Surrogate-model predictions

Pt(001) on Ta2C(0001) (anti-CdI2 structure) / surrogate r2SCAN+rVV10 (remark: this method has passed no lab check, and failed one on pairs that react) / W_sep: 6.9 J/m^2
Pm-3m TmTl(100) on F-43m YNiSb(110) / surrogate r2SCAN+rVV10 (remark: this method failed a lab check: work of separation) / W_sep: 2.23 J/m^2
HfRu (100) (Pm-3m) on top of RhSi (110) (P2₁3) / surrogate r2SCAN+rVV10 / W_sep: 4.53 J/m^2
Cu (111)/CaO (110) (rock salt structure) interface / surrogate r2SCAN+rVV10 (remark: this method failed a lab check: a work of adhesion's change between two substrates) / W_sep: 1.42 J/m^2